Rough figures, taken from calculations and perturbed at random.

Approximate r2SCAN+rVV10 with HSE06 band edges | Ni(111) on MgO(110) (rock salt structure) | Φ$_{Bn}$ | about 3.30 eV
The approximate r2SCAN+rVV10 with HSE06 band edges Φ$_{Bn}$ for TiGe$_2$(111) on Cu$_2$MgSiS$_4$(010) (remark: this method failed a lab check: a barrier's change between two metals on one substrate) is 1.74 eV.
System: AlGaAs$_2$(001) contacted by VB (remark: this method failed its lab check); functional: approximate r2SCAN with HSE06 band edges; Φ$_{Bn}$: about 0.80 eV.
The entry for β-Ga$_2$O$_3$(100) contacted by AuPb$_2$ (remark: this method failed its lab check) records the approximate r2SCAN with HSE06 band edges Φ$_{Bn}$ as about -0.56 eV.
Turning to Pnma Ni2Si(100) on I4/mmm Ca2ZnN2(001) (remark: this method failed a lab check: a barrier's change between two metals on one substrate), the approximate r2SCAN+rVV10 with HSE06 band edges Φ$_{Bn}$ amounts to 0.38 eV.
For the Φ$_{Bn}$ of 4H-SiC(000-1) contacted by ScPd$_2$Ga (remark: this method failed its lab check), approximate r2SCAN with HSE06 band edges yields about 1.87 eV.
The Φ$_{Bn}$ obtained with approximate r2SCAN with HSE06 band edges for AlN(0001) contacted by YIr$_2$ (remark: this method failed its lab check) is about 2.9 eV.
The Φ$_{Bn}$ for PrPt$_2$(100) on Ba$_2$OTe(001) (remark: this method failed a lab check: a barrier's change between two metals on one substrate; 4f levels left out), according to approximate r2SCAN+rVV10 with HSE06 band edges, is 0.75 eV.
Using approximate r2SCAN with HSE06 band edges, we find that the Φ$_{Bn}$ for ZrIr3 on InAlAs2(001) (remark: this method failed its lab check) is 0.60 eV.
The Φ$_{Bn}$ obtained with approximate r2SCAN with HSE06 band edges for 3C-SiC(110) contacted by Ti$_2$Ga$_3$ (remark: this method failed its lab check) is 0.31 eV.
Q: What is the approximate r2SCAN+rVV10 with HSE06 band edges Φ$_{Bn}$ for Ta$_2$N(10-10) on LaGaO$_3$(110) (remark: this method failed a lab check: a barrier's change between two metals on one substrate)? A: 1.50 eV.
